Compound & Symmetry & Case & Method & Remark & Result \\
\hline
magnesium & Pm$\bar{3}$n & Rh as a dilute alloying solute & ML-r2SCAN & - & heat of solution with respect to the pure elemental solute -1.3 eV \\
SrLaGa$_3$O$_7$ & P2$_1$ & - & ML-r2SCAN & - & isotopically pure average lattice thermal conductivity at room temperature (r2SCAN, BTE) 1.4 W/m-K \\
BaPt$_2$Sn (21$\bar{3}$0) surface & P6$_3$/mmc & - & ML-r2SCAN & - & surface energy γ 0.9 J m⁻² \\
RbPu2Mn2F13 & P4mm & - & ML-r2SCAN+U & without LO-TO splitting & highest phonon wavenumber at q = 0 (without LO–TO splitting) 538 cm⁻¹ \\
CaPtSi (110) surface & P2$_1$3 & - & ML-r2SCAN & - & workfunction 2.9 eV \\
Rh2O3(II)-type alumina & - & point defect $\mathrm{Ti_{Al}}$ & ML-HSE06 & further charges may be stable & (+/0) defect level above the top of the valence band 3.9 eV \\
amorphous Al-Ti-Se-S (31 at.% Ti, 27 at.% Se and 9 at.% S, balance Al) & - & - & ML-r2SCAN+rVV10 & a learned potential made the glass & density 3.9 g/cm^3 \\
Cd$_2$AuAlS$_4$ & I$\bar{4}$2m & - & ML-r2SCAN+rVV10 & - & electron effective mass m* 0.18 m0 \\
amorphous aluminum silicon titanium oxide (Si/(Al+Si+Ti) = 0.16, Ti/(Al+Si+Ti) = 0.09) & - & - & ML-r2SCAN & a learned potential made the glass & energy of formation -3.1 eV per atom \\
F-43m LiZnP(110) on Ia-3 Dy2O3(110) & - & - & ML-r2SCAN+rVV10 with HSE06 band edges & 4f levels left out & VBO (LiZnP relative to Dy$_2$O$_3$) 3.2 eV \\
ScNi on GaN(10-10) & - & - & ML-r2SCAN with HSE06 band edges & this method failed a lab check & barrier height Φ$_{Bn}$ 0.7 eV \\
Mg2AlZn2Ga & Cmc21 & - & ML-r2SCAN & - & plasma frequency ω$_p$ 5.5 eV \\
C4H8Li2O8 & P-1 & - & ML-r2SCAN+rVV10 & - & predicted band gap E$_g$ 5.0 eV \\
TaVB8 & P-31c & (10-10) surface & ML-r2SCAN & - & workfunction 4.7 eV \\
β-Ga$_2$O$_3$($\bar{2}$01) covered by Yb$_3$Ge$_5$ & - & - & ML-r2SCAN & - & interface energy E$_{int}$ -2.7 J m⁻² \\
Pb(111)/thortveitite-type Sc$_2$Si$_2$O$_7$(111) interface & - & - & ML-r2SCAN+rVV10 with HSE06 band edges & - & barrier height Φ$_{Bn}$ 2.0 eV \\
I4/mcm Mo5Ge3(101) on R-3m AgInO2(01-12) & - & - & ML-r2SCAN+rVV10 with HSE06 band edges & this method failed a lab check & barrier height Φ$_{Bn}$ -0.1 eV \\
LuCrPoO$_6$ & P$\bar{3}$1c & - & ML-r2SCAN & - & electron effective mass m* 1.4 m0 \\
LiAgF$_2$ (01$\bar{1}$2) surface & P3m1 & - & ML-r2SCAN & - & VBM depth below vacuum 6.1 eV \\
amorphous Si56Nb19B13Zr12 oxide & - & - & ML-r2SCAN+rVV10 & a learned potential made the glass & E-modulus 58 GPa \\
Cd(0001)/1L PtS$_2$ junction & - & - & ML-r2SCAN+rVV10 with HSE06 band edges & this method failed a lab check & barrier height Φ$_{Bn}$ 0.6 eV \\
La$_2$Pt$_4$BiSb$_3$ & P$\bar{4}$m2 & - & ML-r2SCAN & - & formation energy -0.9 eV per atom \\
tetrapalladium sulfide (110) surface & P$\bar{4}$2$_1$c & - & an ML model of the study of adsorption in HSE06 (starting from r2SCAN's structures) & - & carbon adsorption energy calculated with the HSE06 hybrid functional 2.1 eV \\
KH$_5$P$_2$O$_8$ & C2/c & - & ML-r2SCAN & - & hole eff. mass 17 m0 \\